Neural-network predictions (not first-principles results).

We ran ML-r²SCAN+rVV10 with HSE06 band edges on the tetragonal AgInSe2(101)/hexagonal LiO(0001) heterojunction and found that its valence band step from LiO to AgInSe2 is 0.01 eV.
When a neutral missing Ti atom in TiTc7O16 [#71] (Ti-rich limit) is calculated with ML-r²SCAN, the E_f is 8.89 eV.
When MoFe3B4 [#59] is calculated with ML-r²SCAN, the predicted energy band gap is 0.00 eV.
When Ac2ONF [#156] (T = 300 K) is calculated with ML-r²SCAN, the monoisotopic lattice thermal conductivity is 5.8 W m⁻¹ K⁻¹.
We ran ML-HSE06 on C18H15BrO3 [P21] and found that its predicted energy band gap is 3.78 eV.
We ran ML-r²SCAN on a learned potential's paths on diffusion of interstitial N in NaTa3N4 [#164] (path: the easiest) and found that its E_mig is 1.39 eV.
When CsCoBMo3O11 [P-3m1] is calculated with ML-r²SCAN+U, the ΔH_f is -2.03 eV per atom.
We ran ML-r²SCAN+rVV10 with HSE06 band edges on tetragonal Ba4As2O(101) covered by hexagonal Mg(10-10), lattice match 2 (remark: this method failed a lab check) and found that its n-type barrier height is 0.04 eV.
We ran ML-r²SCAN+rVV10 on a-Al–B–O–N (33.1 at.% Al, 8.3 at.% B, 51.6 at.% O and 7 at.% N) (remark: a learned potential made the glass) and found that its Young's modulus of elasticity is 151 GPa.
We ran an ML model of a dielectric-dependent hybrid+SOC on the NaSbO3/LaScO3 interface, strained to KNb0.5Sb0.5O3 (001) (remark: this method failed a lab check) and found that its valence band step from LaScO3 to NaSbO3 is -0.66 eV.
When amorphous Sr80Ge20 oxynitride with 34% N is calculated with an ML model of a learned potential, the density (d) is 4.29 g cm⁻³.
When the a-SiO2/a-HfO2 interface with Sm–Sr oxide interlayer (cation ratio 75:25) is calculated with ML-r²SCAN (remark: a learned potential made the glass; this method failed a lab check; the HfO2 is largely crystalline), the threshold voltage shift is -0.714 V.
When Sn3SiO8 [#215] is calculated with ML-DD-r²SCANH with spin-orbit coupling, the predicted energy band gap is 4.35 eV.
When C at the Si position in Ti2Pt2SnSi [#6] is calculated with ML-DD-RSH-CAM (remark: further charges may be stable), the charge-state transition level (0/1−) referenced to the VBM is 0.74 eV.
When the (101) surface of zinc silicate (Zn2SiO4) [#121] is calculated with ML-r²SCAN, the E_surf is 0.98 J m-2.
We ran ML-r²SCAN+rVV10 on Sb/Sr site exchange in SrSbCuSe3 [#11] (charge: 0) and found that its formation energy of a close antisite pair is 0.81 eV.
When the (001) surface of NbCrCo2 [Cmcm] is calculated with ML-r²SCAN, the work function φ is 4.58 eV.
We ran ML-r²SCAN+U on Am2LiAlO5 [#46] and found that its bulk modulus is 134 GPa.
When the (0001) surface of LiMo10N12 [#162] is calculated with ML-r²SCAN, the work function φ is 3.61 eV.
When orthorhombic KAs(001) on top of chalcopyrite MgGeP2(001) is calculated with ML-r²SCAN+rVV10 (remark: this method failed a lab check), the ideal work of separation is 0.77 J m-2.
We ran ML-HSE06+SOC on In0.1875Al0.6875Ga0.125N/Al0.125Ga0.875N on GaN(0001) (remark: this method failed a lab check) and found that its conduction band step from In0.1875Al0.6875Ga0.125N to Al0.125Ga0.875N is -0.09 eV.
When N on O's site in BaSn(PO4)2 [C2/m] is calculated with ML-r²SCAN with HSE06 band edges (remark: further charges may be stable), the charge-state transition level (0/1−) referenced to the VBM is 2.74 eV.
We ran ML-r²SCAN on the (20-1) surface of ZnCrO4 [C2/m] (from the bulk band edges) and found that its E_vac − E_VBM is 7.83 eV.
We ran ML-r²SCAN with HSE06 band edges on C at the O position in strontium phosphate (Sr3(PO4)2) [#166] (defect formation energy minimized over growth conditions) (remark: further charges may be stable) and found that its ΔH_f (E_F = E_VBM + E_g/2) is 3.92 eV.